Learned estimates of DFT results for known or invented materials (not calculations).

compound & symmetry & functional & remark & spin polarisation of current [%] \\
\hline
Nd$_{5}$Ni$_{2}$Bi & I4/mcm, #140 & ML-DFT-r2SCAN & 4f moments left out & 0 \\
V$_{10}$AuMg$_{6}$ & P-31m, #162 & ML-DFT-r2SCAN & - & 5 \\
CuIrBr$_{6}$ & F-43m, #216 & ML-r2SCAN+rVV10 & - & -84 \\
ZnNi$_{2}$BiO$_{6}$ & R3, #146 & ML-r2SCAN+U & - & 100 \\
Ce5P3 & P63/mcm & ML-DFT-r2SCAN & - & -21 \\
Cs$_{3}$RbCu$_{2}$Hg$_{9}$ & P-3m1, #164 & ML-DFT-r2SCAN & - & 10 \\
Ti$_{3}$Mn$_{2}$RuBi$_{3}$ & Amm2, #38 & ML-DFT-r2SCAN & - & -3 \\
Zr$_{4}$Co$_{3}$Pt & Pmm2, #25 & ML-DFT-r2SCAN & - & 4 \\
Al$_{5}$VGa$_{2}$ & Cmmm, #65 & ML-DFT-r2SCAN & - & -11 \\
Nb$_{2}$Fe$_{3}$Zr & P6$_{3}$/mmc, #194 & ML-DFT-r2SCAN & - & 3 \\
Al$_{9}$Re$_{4}$PtRh & Pnnn, #48 & ML-DFT-r2SCAN & - & 2 \\
Ir$_{2}$HfGa & Fddd, #70 & ML-DFT-r2SCAN & - & 17 \\